Estimated by a model fitted to DFT

* AgMg(110) on SrO(110) (rock salt structure): surrogate r2SCAN+rVV10 (remark: this method failed a lab check: a work of adhesion's change between two substrates) work of separation 1.37 J/m²
* hcp Er (0001) with an orthorhombic TiGe2 (001) overlayer: surrogate r2SCAN+rVV10 work of separation 2.99 J/m²
* hexagonal LaZn5 (0001) with a cubic Fe4N (111) overlayer: surrogate r2SCAN+rVV10 work of separation 3.45 J/m²
* hexagonal AuSn (10-10) with a tetragonal TiAl (001) overlayer: surrogate r2SCAN+rVV10 work of separation 3.29 J/m²
* hexagonal Sr (0001) with a MAX-phase Ti2GaN (0001) overlayer: surrogate r2SCAN+rVV10 work of separation 2.1 J/m²
* marcasite-type CuSe2 (101) with a tetragonal TiAl (110) overlayer: surrogate r2SCAN+rVV10 work of separation 2.84 J/m²
* orthorhombic YSi (001) with a trigonal Ta2C (0001) overlayer: surrogate r2SCAN+rVV10 work of separation 3.17 J/m²
* tetragonal TiGa3 (001) with a cubic ScB12 (111) overlayer: surrogate r2SCAN+rVV10 work of separation 4.69 J/m²
* trigonal Ti6O (0001) with a CsCl-type SmRh (110) overlayer: surrogate r2SCAN+rVV10 work of separation 3.57 J/m²
* mullite-type Bi2Al4O9 (100) with a hexagonal WS2 (0001) overlayer: surrogate r2SCAN+rVV10 work of separation 0.16 J/m²
* Fddd SrN6(001) on Fm-3m MgO(100): surrogate r2SCAN+rVV10 work of separation 0.51 J/m²
* R-3m MgAl2Se4(0001) on F-43m ZnS(111)B: surrogate r2SCAN+rVV10 work of separation 0.25 J/m²